Surrogate-model predictions

estimated r²SCAN+rVV10 run on R-3c LaCuO3(01-12) covered by I-4 Ni3P(100) finished: work of separation W_sep = 3.1 J m-2
estimated r²SCAN+rVV10 run on Pbcn BiVO4(010) covered by R-3 ZnPtF6(01-12) finished: work of separation W_sep = 0.8 J m-2
estimated r²SCAN+rVV10 run on I4/mcm TiSb2(110) on C2/c Ta2O5(100) (remark: this method failed a lab check: work of separation) finished: work of separation W_sep = 1 J m-2
estimated r²SCAN+rVV10 run on I4/mmm Rb2HgO2(101) covered by Fm-3m Ag(111) (remark: this method failed a lab check: work of separation) finished: work of separation W_sep = 0.5 J m-2
estimated r²SCAN+rVV10 run on P63/mmc SrCuAs(10-10) on R-3m KNdS2(10-14) finished: work of separation W_sep = 1 J m-2
estimated r²SCAN+rVV10 run on Im-3m Mo(110) on Cmce Ta3I7(001) (remark: this method failed a lab check: work of separation) finished: work of separation W_sep = 0.9 J m-2
estimated r²SCAN+rVV10 run on P-3m1 Sc2C(01-11) covered by C2/m TiO(201) finished: work of separation W_sep = 2 J m-2
estimated r²SCAN+rVV10 run on P63/mmc Ru(10-10) on R-3m Ca2PI(0001) (remark: this method failed a lab check: work of separation) finished: work of separation W_sep = 0.8 J m-2
estimated r²SCAN+rVV10 run on P63/mmc WS2(0001) covered by R-3m CuInO2(11-20) finished: work of separation W_sep = 0.5 J m-2
estimated r²SCAN+rVV10 run on Pnma Cr3C(001) covered by P4/nmm ZrSiS(001) finished: work of separation W_sep = 2.7 J m-2
estimated r²SCAN+rVV10 run on P-6m2 WN(10-12) covered by P-421c Pd4S(110) finished: work of separation W_sep = 4.2 J m-2
estimated r²SCAN+rVV10 run on P6322 Ni3N(10-11) on Pnma GeSe(100) (remark: this method failed a lab check: work of separation) finished: work of separation W_sep = 2.6 J m-2
estimated r²SCAN+rVV10 run on I4/mcm Mo5Si3(110) on P-62m Pt2Ge(10-10) finished: work of separation W_sep = 4 J m-2
estimated r²SCAN+rVV10 run on Fm-3m LaSe(100) on I-4 ZnGa2Te4(100) (remark: this method failed a lab check: work of separation) finished: work of separation W_sep = 0.9 J m-2
estimated r²SCAN+rVV10 run on Pa-3 MgTe2(100) covered by P4/nmm InBi(001) (remark: this method failed a lab check: work of separation) finished: work of separation W_sep = 0.4 J m-2
estimated r²SCAN+rVV10 run on I-42d CuAlTe2(110) covered by Pm-3m PdCu3(110) (remark: this method failed a lab check: work of separation) finished: work of separation W_sep = 1.8 J m-2
estimated r²SCAN+rVV10 run on I4/mmm Sr2TiO4(001) covered by I-42m Cu2CdSnTe4(001) finished: work of separation W_sep = 0.5 J m-2
estimated r²SCAN+rVV10 run on I41md TaP(101) covered by I-42m V3S(110) finished: work of separation W_sep = 3.1 J m-2
estimated r²SCAN+rVV10 run on Cc Cu2SiS3(010) covered by Fd-3m C(110) finished: work of separation W_sep = 1.8 J m-2
estimated r²SCAN+rVV10 run on P-3m1 Sc2C(0001) on Pm-3m PrMg(100) finished: work of separation W_sep = 1.8 J m-2
estimated r²SCAN+rVV10 run on Fm-3m PbF2(111) on Immm Sr2PdO3(001) finished: work of separation W_sep = 0.7 J m-2
estimated r²SCAN+rVV10 run on P63mc AlN(11-20) on Fm-3m PrN(100) finished: work of separation W_sep = 2.5 J m-2
estimated r²SCAN+rVV10 run on Pnnm NiSb2(101) covered by Pm-3m SrHg(100) finished: work of separation W_sep = 1.6 J m-2
estimated r²SCAN+rVV10 run on I41md TaP(101) on Cmcm CsCuO(110) (remark: this method failed a lab check: work of separation) finished: work of separation W_sep = 0.8 J m-2
estimated r²SCAN+rVV10 run on I4/m Ga2Te5(101) covered by R-3m AgScO2(01-12) finished: work of separation W_sep = 0.4 J m-2
estimated r²SCAN+rVV10 run on Fm-3m KF(100) on I-4 ZnGa2Se4(100) finished: work of separation W_sep = 0.2 J m-2
estimated r²SCAN+rVV10 run on Im-3m W(110) covered by Pnnm Pd2B(110) finished: work of separation W_sep = 3.8 J m-2
estimated r²SCAN+rVV10 run on C2/c SrGa4O7(100) covered by P6/mmm La10Si8O3(10-10) (remark: this method failed a lab check: work of separation) finished: work of separation W_sep = 2.3 J m-2
estimated r²SCAN+rVV10 run on P42/mnm Bi2MgO6(110) covered by P63/mmc TiSe(10-10) (remark: this method failed a lab check: work of separation) finished: work of separation W_sep = 3.4 J m-2
estimated r²SCAN+rVV10 run on P4/mmm CuAu(110) on Cmcm ZrSi(001) finished: work of separation W_sep = 2.9 J m-2
estimated r²SCAN+rVV10 run on P-3m1 Ta2C(10-10) covered by P63/mmc Be(0001) finished: work of separation W_sep = 4.5 J m-2
estimated r²SCAN+rVV10 run on P21/c MoO2(100) covered by Pnnm CuSe2(010) finished: work of separation W_sep = 1.1 J m-2